A fitted model's guesses for real and hypothetical materials

crystal & functional & remark & E [GPa] \\
\hline
amorphous C38Si31H18N13 at 2.221 g/cm³ & ML-r2SCAN+rVV10 & a learned potential made the glass & 150 \\